According to ML-r²SCAN, the (11-1) surface of Re2O7 (P21/c) has a γ_surf of 0.08 J/m².

At the ML-r²SCAN level, the (021) surface plane of AlMg2LiO4 (Cmmm) shows an ionization potential of 5.49 eV.

At the ML-r²SCAN level, the (110) surface plane of barium hexafluorosilicate (Pbcn) shows a γ_surf of 0.38 J/m².

At the ML-r²SCAN level, ordered Ba0.5Ca0.5ZnF4 (I-4) (remark: without LO-TO splitting) shows a highest phonon wavenumber at q = 0 (without LO–TO splitting) of 472 cm-1.

At the ML-r2SCAN+U, with HSE06's ε∞ level, Rh2CoAl3O9 (R3m) shows a low-frequency dielectric constant of 9.3.

At the ML-r2SCAN+rVV10 level, NH4Cd2ClF4 (P-31m) shows a predicted energy gap of 3.56 eV.

According to ML-DD-r2SCANH with spin-orbit coupling, Ba2CsSiSbP2 (P-1) has a predicted energy gap of 1.48 eV.

At the ML-HSE level, Ta2Mn3Cd3O16 (P1) shows a predicted energy gap of 1.48 eV.

According to ML-r2SCAN+rVV10, Fr3Li3As2 (R-3m) has a CBM effective mass of 0.180 mₑ.

According to ML-DD-r2SCANH with spin-orbit coupling, CsSi3BP4 (P-1) has a predicted energy gap of 2.58 eV.

According to ML-r²SCAN, a single hafnium impurity atom in platinum (P63/mmc) has a heat of solution with respect to the pure elemental solute of -4.39 eV.

According to ML-r²SCAN, the (1-10) surface plane of Mo3Ag9Sm2S9N3O4 (P1) (remark: 4f levels left out) has an ionization potential of 5.43 eV.